Machine-learning estimates, not calculations

Calculations on SnSe (100) (Pnma) covered by β-YSF (0001) with ML-estimated r2SCAN+rVV10 yield a W_sep of 0.38 J m-2. Calculations on tetragonal V8N (100) covered by orthorhombic FeAl3Si2 (001) with ML-estimated r2SCAN+rVV10 yield a W_sep of 4.19 J m-2. Calculations on cubic OsSi (100) covered by cubic Si (111) with ML-estimated r2SCAN+rVV10 yield a W_sep of 3.59 J m-2. Calculations on monoclinic TiO (201) covered by fcc Pt (110) with ML-estimated r2SCAN+rVV10 yield a W_sep of 4.27 J m-2.